Formula, Method, Remark, Conduction band offset ΔEc (positive if lower in the first layer) [eV]
In0.0625Al0.4375Ga0.5P/In0.4375Al0.5625As0.625P0.375 on GaP(001), ML-HSE06 with spin–orbit coupling, this method failed a lab check, -0.20
"AlAs0.875P0.125–Zn0.3125Cd0.625Mg0.0625S heterointerface, strained to In0.55Ga0.45As (110)", ML-HSE06 with spin–orbit coupling, this method failed a lab check, -0.68
Si/Si0.78125Ge0.21875 on Si0.75Ge0.25(110), ML-HSE06 with spin–orbit coupling, this method failed a lab check, 0.12
In0.375Ga0.625As0.8125Sb0.1875/Ge0.875Sn0.125 on GaAs(001), ML-HSE06 with spin–orbit coupling, this method failed a lab check, 0.14
"In0.375Al0.1875Ga0.4375As–InAs0.875Sb0.125 heterointerface, strained to In0.125Al0.875Sb (110)", ML-HSE06 with spin–orbit coupling, this method failed a lab check, -0.03
In0.25Al0.5625Ga0.1875As/In0.5Al0.375Ga0.125P on GaAs(001), ML-HSE06 with spin–orbit coupling, this method failed a lab check, -0.08
"In0.75Al0.25As0.3125P0.125Sb0.5625–MgS0.8125Te0.1875 heterointerface, strained to MgS0.3125Te0.6875 (001)", ML-HSE06 with spin–orbit coupling, this method failed a lab check, 0.71
"Zn0.625Cd0.375Se–AlAs heterointerface, strained to GaP (001)", ML-HSE06 with spin–orbit coupling, this method failed a lab check, 0.14
"AlSb–AlAs0.4375Sb0.5625 heterointerface, strained to GaSb (110)", ML-HSE06 with spin–orbit coupling, this method failed a lab check, -0.19
Al0.0625Ga0.9375As0.8125P0.1875/Zn0.5625Mg0.4375S0.125Se0.875 on GaAs(001), ML-HSE06 with spin–orbit coupling, this method failed a lab check, 0.06
"Si0.65625Ge0.21875Sn0.125–Si0.5625Ge0.4375 heterointerface, strained to GaAs (001)", ML-HSE06 with spin–orbit coupling, this method failed a lab check, -0.07
"Zn0.1875Cd0.8125S–Si0.59375Ge0.40625 heterointerface, strained to Ge (001)", ML-HSE06 with spin–orbit coupling, this method failed a lab check, 0.16
"CdSe–In0.875Al0.125Sb heterointerface, strained to In0.125Ga0.875Sb (001)", ML-HSE06 with spin–orbit coupling, this method failed a lab check, 0.58
"Cd0.9375Mg0.0625S–Ge heterointerface, strained to Si0.5Ge0.5 (110)", ML-HSE06 with spin–orbit coupling, this method failed a lab check, 0.43
"In0.5Al0.5As–In0.75Ga0.25P heterointerface, strained to InP (001)", ML-HSE06 with spin–orbit coupling, this method failed a lab check, -0.17
"Si0.0625Ge0.9375–Al0.5Ga0.5As0.75Sb0.25 heterointerface, strained to GaAs (001)", ML-HSE06 with spin–orbit coupling, this method failed a lab check, 0.22
"In0.5Ga0.5As–In0.3125Al0.375Ga0.3125As heterointerface, strained to In0.125Ga0.875As (001)", ML-HSE06 with spin–orbit coupling, this method failed a lab check, 0.42
"In0.5Al0.1875Ga0.3125As–In0.25Ga0.75As0.5625Sb0.4375 heterointerface, strained to Hg0.125Mg0.875Se (001)", ML-HSE06 with spin–orbit coupling, this method failed a lab check, 0.14
"InAs0.3125P0.6875–In0.625Al0.375P heterointerface, strained to InP (001)", ML-HSE06 with spin–orbit coupling, this method failed a lab check, 0.64
"Si0.59375Ge0.40625–Si0.9375Ge0.0625 heterointerface, strained to Ge (001)", ML-HSE06 with spin–orbit coupling, this method failed a lab check, -0.30
"In0.5Ga0.5As0.9375Sb0.0625–Si0.34375Ge0.625Sn0.03125 heterointerface, strained to In0.625Al0.375As (001)", ML-HSE06 with spin–orbit coupling, this method failed a lab check, 0.16
"Si–GaAs0.5625P0.4375 heterointerface, strained to GaAs (110)", ML-HSE06 with spin–orbit coupling, this method failed a lab check, 0.56
"In0.3125Al0.6875P–In0.3125Al0.6875As0.5Sb0.5 heterointerface, strained to ZnSe (110)", ML-HSE06 with spin–orbit coupling, this method failed a lab check, -0.08
In0.1875Ga0.8125As0.25Sb0.75/InP0.5625Sb0.4375 on ZnTe(001), ML-HSE06 with spin–orbit coupling, this method failed a lab check, -0.11